HoFe4P2 [P42/mnm], neutral Ho vacancy, Ho-rich; ML-r²SCAN; defect formation energy: 4.01 eV
CaMgN4Si2 [P-1]; ML-r²SCAN; mean electron mass: 0.57 electron masses
V4N3 [R-3m]; ML-r²SCAN; plasma energy in r2SCAN: 3.66 eV
YCo5 on ZnO(000-1); ML-r²SCAN; interface energy: -2.16 J/m²
CaZr0.5Ge0.5O3/Sr0.5Pb0.5Zr0.5Ti0.5O3 heterojunction, pseudomorphic on SrTiO3(001); an ML model of a dielectric-dependent hybrid with spin–orbit coupling (remark: this method failed a lab check); electron barrier from the first layer into the second: -1.86 eV
BiFeO6Se [P-31c]; ML-r2SCAN+U; static permittivity: 32.8
CaIrO5 [P-1]; ML-r²SCAN (remark: without LO-TO splitting); top optical phonon: 849 cm⁻¹
Ti6MoNi5 [Immm]; ML-r²SCAN; plasma frequency: 3.04 eV
Nb3O8Rb (010) [Cmcm], from the bulk band edges; ML-r²SCAN; ionization potential: 5.58 eV
P63/mcm Zr5Si3(10-10) grown on Pmn21 Te2SO7(110); ML-r2SCAN+rVV10 (remark: this method failed a lab check); work of separation: 3.97 J/m²
non-crystalline Hf0.85Lu0.15O1.78N0.09; ML-r2SCAN+rVV10 (remark: a learned potential made the glass); formation energy: -3.65 eV/atom
AlCa3P3 (010) [Pnma]; an ML model of the study of adsorption in HSE06+D4 (starting from r2SCAN's structures); adsorption energy of S by HSE06+D4: -1.39 eV
Au2La3Rh7 (01-12) [R-3m]; an ML model of the study of adsorption in HSE06+D4 (starting from r2SCAN's structures); adsorption energy of O by HSE06+D4: -1.09 eV
two-layer TaNiTe3 slab; ML-r2SCAN+rVV10 (remark: this method failed a lab check); work of separation: 0.351 J/m²
Ag3Zn on amorphous HfSiO4 with 7 O/nm² between them; ML-r²SCAN (remark: a learned potential made the glass; this method failed a lab check); effective work function: 5.61 eV
BaK2O6Pt2 [C2/m], T/K = 300; ML-r²SCAN; isotopically pure lattice thermal conductivity: 5.4 W/(m K)